Estimates, from a fitted model

# ML-estimated E_g [eV]; ML-estimated melting point [K]; ML-estimated thermal conductivity [W/(m K)]; ML-estimated bulk modulus [GPa]; ML-estimated volume per atom [Å^3]
HfS$_{7}$V$_{2}$ = 0.9, 1300, 2.35, 31.5, 20.3
Cr$_{3}$BaB$_{2}$P$_{3}$S$_{9}$ = 1.6, 1300, 1.80, 40.5, 19.83
Fdd2 TlIn3PbS6 = 1.9, 1100, 0.70, 38.4, 24.4
GdSb2BiO8 = 3.3, 1600, 2.38, 133, 13.17
Cs$_{5}$SbP$_{4}$Se$_{12}$ = 2.0, 790, 0.53, 12.6, 33.8
Pn-3m Cu$_{1.344}$Rb$_{0.576}$O$_{0.99}$N$_{0.09}$ = 2.2, 1100, 1.15, 40.1, 18.47
PbNbCsS$_{4}$ = 1.9, 1100, 0.56, 20.1, 28.8
ordered MnSn$_{0.5}$Ge$_{0.5}$PtSe$_{5}$ = 1.1, 1100, 1.50, 39.3, 23.5